Surrogate-model predictions

Task: estimate the estimated r2SCAN+rVV10 result for ScRh3(100) [Pm-3m]/NiSb2(010) [Pnnm].
Answer: ideal work of separation 2.96 J/m2

Q: What does estimated r2SCAN+rVV10 give for ScNi2(100) [Fd-3m]/Ni3Si(100) [Pm-3m]?
A: The ideal work of separation is 4.68 J/m2.

Q: What does estimated r2SCAN+rVV10 give for Nb5Te4(110) [I4/m]/PdCu3(100) [Pm-3m]?
A: The ideal work of separation is 1.76 J/m2.

Task: estimate the estimated r2SCAN+rVV10 result for Pd4S(001) [P-421c]/NaI(100) [Fm-3m] (remark: this method failed a lab check: work of separation).
Answer: ideal work of separation 0.86 J/m2